These calculated values have been blurred a little, so none is exact

At the approximate HSE06 level, a complex of a C_O substitution and F replacing an O atom in polar orthorhombic HfO2 (Pca21) (remark: the host may rearrange around C_O–F_O(+5); C_O–F_O(+5) may not be converged; the host may rearrange around C_O(+4)) shows a binding energy (positive if they attract) (C_O(+4) + F_O(+1) → C_O–F_O(+5)) of -0.21 eV.
At the approximate HSE06 level, the Si_Al-V_Al pair in alpha-Al2O3 (R-3c) (remark: Si_Al–v_Al can rearrange into a lower defect; v_Al can rearrange into a lower defect) shows a binding energy (positive if they attract) (Si_Al(+1) + v_Al(-2) → Si_Al–v_Al(-1)) of 1.89 eV.
At the approximate HSE06 level, Zr on Si's site next to interstitial H in quartz (SiO2) (P3221) shows an association energy for Zr_Si(0) + H_i(+1) → Zr_Si–H_i(+1) of 0.18 eV.
At the approximate HSE06 level, a complex of the Ta_Hf substitutional defect and the O_i defect at nearest-neighbour separation in Hf0.5Zr0.5O2 in hafnia's polar orthorhombic form, with Hf and Zr in alternate (001) planes (remark: the host may rearrange around Ta_Hf–O_i(+3); the host may rearrange around O_i(+2)) shows a stabilization energy of the pair in Ta_Hf(+1) + O_i(+2) → Ta_Hf–O_i(+3) of -0.35 eV.
At the approximate HSE06 level, Al occupying one Ge site and Al occupying one Ge site on neighbouring sites in quartz-type GeO2 (remark: the host may rearrange around Al_Ge–Al_Ge(+1); a lower state of Al_Ge–Al_Ge(+1) may be missing) shows a complex binding energy with E_F at the host's own trapped hole's level of 0.79 eV.
According to approximate HSE06, a Cd atom occupying a Ga site next to Cd substituting for Ga in wurtzite GaN has a binding energy of the complex formed via Cd_Ga(-1) + Cd_Ga(-1) → Cd_Ga–Cd_Ga(-2) of -0.67 eV.
According to approximate HSE06, Ga on Zr's site next to Nb on Zr's site in monoclinic ZrO2 has an energy gain upon Ga_Zr(-1) + Nb_Zr(+1) → Ga_Zr–Nb_Zr(0) of 0.15 eV.
At the approximate HSE06 level, an O atom occupying a C site beside substitutional Al on the Si sublattice in 3C-SiC (F-43m) (remark: Al_Si(0) may not be converged) shows a neutral-state association energy of 4.08 eV.
At the approximate HSE06 level, C at an interstitial site as a nearest neighbour of one Zn atom in place of a host Si atom in diamond cubic Si (Fd-3m) (remark: Zn_Si–C_i can rearrange into a lower defect) shows a binding energy of the pair in charge state -1 of 1.69 eV.
At the approximate HSE06 level, a complex of the C interstitial and one S atom in place of a host C atom at nearest-neighbour separation in cubic diamond (C) (remark: the host may rearrange around S_C–C_i(0)) shows a neutral-state association energy of 5.5 eV.
According to approximate HSE06, the Cu_Zn-Si_Zn pair in wurtzite ZnO has a binding energy with pair and constituents neutral of 1.58 eV.
According to approximate HSE06, substitutional B on the Al site as a nearest neighbour of one C atom in place of a host N atom in wurtzite AlN (P63mc) has a binding energy (positive if they attract) (B_Al(+1) + C_N(+1) → B_Al–C_N(+2)) of 1.63 eV.
At the approximate HSE06 level, a vacancy of Si next to interstitial H in zinc-blende SiGe (an ordered alloy) shows an equilibrium binding energy at the conduction band's bottom of 1.12 eV.
According to approximate HSE06, one Al atom in place of a host Sn atom and F at a site normally held by O on neighbouring sites in rutile SnO2 has a reaction energy gain for Al_Sn(0) + F_O(+1) → Al_Sn–F_O(+1) of 0.33 eV.
At the approximate HSE06 level, the Sn_In-Zn_In pair in bixbyite In2O3 (Ia-3) shows a neutral binding energy of 1.87 eV.
According to approximate HSE06, a nearest-neighbor pair of a Li atom at an interstitial site and C at an O site in beta-Ga2O3 (remark: C_O–Li_i(+5) may not be converged; the host may rearrange around C_O–Li_i(+5)) has a binding energy (positive if they attract) (C_O(+4) + Li_i(+1) → C_O–Li_i(+5)) of -1.55 eV.